{"compound": "amorphous tungsten zirconium oxynitride (Zr/(W+Zr) = 0.03, N/(N+O) = 0.37)", "method": "ML-r2SCAN+rVV10", "remark": "a learned potential made the glass", "avg. CN of cations": 5.1}
{"compound": "amorphous Ta0.91Sc0.09O2.41", "method": "ML-r2SCAN+rVV10", "remark": "a learned potential made the glass", "avg. CN of cations": 5.7}
{"compound": "amorphous Al36Sn31Ga17In16 oxide", "method": "ML-r2SCAN+rVV10", "remark": "a learned potential made the glass", "avg. CN of cations": 5.2}
{"compound": "amorphous Hf0.72Ti0.18La0.07Nb0.03O1.98", "method": "ML-r2SCAN+rVV10", "remark": "a learned potential made the glass", "avg. CN of cations": 6.3}
{"compound": "amorphous Sn0.54Si0.29W0.1Ga0.07O2.065", "method": "ML-r2SCAN+rVV10", "remark": "a learned potential made the glass", "avg. CN of cations": 5.1}
{"compound": "amorphous Nb0.48La0.46Zr0.06O2.01", "method": "ML-r2SCAN+rVV10", "remark": "a learned potential made the glass", "avg. CN of cations": 6.6}
{"compound": "amorphous Ta65P28Si7 oxide", "method": "ML-r2SCAN+rVV10", "remark": "a learned potential made the glass", "avg. CN of cations": 5.0}
{"compound": "amorphous Ba0.85Si0.15O1.15", "method": "ML-r2SCAN+rVV10", "remark": "a learned potential made the glass", "avg. CN of cations": 5.7}
{"compound": "amorphous hafnium germanium oxynitride (Ge/(Hf+Ge) = 0.1, N/(N+O) = 0.5)", "method": "ML-r2SCAN+rVV10", "remark": "a learned potential made the glass", "avg. CN of cations": 5.8}
{"compound": "amorphous Bi0.46Si0.44Ti0.1O1.77", "method": "ML-r2SCAN+rVV10", "remark": "a learned potential made the glass", "avg. CN of cations": 4.7}
{"compound": "amorphous Hf38Sc33Ti29 oxide", "method": "ML-r2SCAN+rVV10", "remark": "a learned potential made the glass", "avg. CN of cations": 6.1}
{"compound": "SiO2–TiO2 glass (96 mol% SiO2, 4 mol% TiO2)", "method": "ML-r2SCAN+rVV10", "remark": "a learned potential made the glass", "avg. CN of cations": 4.0}
{"compound": "amorphous In0.74Hf0.17Sn0.09O1.63", "method": "ML-r2SCAN+rVV10", "remark": "a learned potential made the glass", "avg. CN of cations": 5.8}
{"compound": "amorphous B0.52Ge0.32Nb0.16O1.82", "method": "ML-r2SCAN+rVV10", "remark": "a learned potential made the glass", "avg. CN of cations": 3.7}
{"compound": "amorphous silicon zirconium oxynitride (Zr/(Si+Zr) = 0.2, N/(N+O) = 0.44)", "method": "ML-r2SCAN+rVV10", "remark": "a learned potential made the glass", "avg. CN of cations": 4.3}
{"compound": "amorphous Sn0.67Hf0.33O2", "method": "ML-r2SCAN+rVV10", "remark": "a learned potential made the glass", "avg. CN of cations": 6.1}
{"compound": "amorphous Si0.5Sn0.31Zn0.1Ga0.09O1.855", "method": "ML-r2SCAN+rVV10", "remark": "a learned potential made the glass", "avg. CN of cations": 4.5}
{"compound": "(La2O3)0.323(Ta2O5)0.29(SiO2)0.387 glass", "method": "ML-r2SCAN+rVV10", "remark": "a learned potential made the glass", "avg. CN of cations": 6.0}
{"compound": "amorphous La0.55Si0.21Ti0.17Hf0.07O1.725", "method": "ML-r2SCAN+rVV10", "remark": "a learned potential made the glass", "avg. CN of cations": 6.2}
{"compound": "amorphous Ga0.47Si0.22Zn0.2In0.11O1.51", "method": "ML-r2SCAN+rVV10", "remark": "a learned potential made the glass", "avg. CN of cations": 4.5}
{"compound": "amorphous As59Ga33Zn8 oxide", "method": "ML-r2SCAN+rVV10", "remark": "a learned potential made the glass", "avg. CN of cations": 4.4}
{"compound": "amorphous Al0.42Si0.38Ti0.16Ba0.04O1.75", "method": "ML-r2SCAN+rVV10", "remark": "a learned potential made the glass", "avg. CN of cations": 4.5}
{"compound": "amorphous Ta0.53Zr0.47O2.265", "method": "ML-r2SCAN+rVV10", "remark": "a learned potential made the glass", "avg. CN of cations": 6.1}
{"compound": "amorphous Zn0.39Si0.35Ga0.26O1.48", "method": "ML-r2SCAN+rVV10", "remark": "a learned potential made the glass", "avg. CN of cations": 4.2}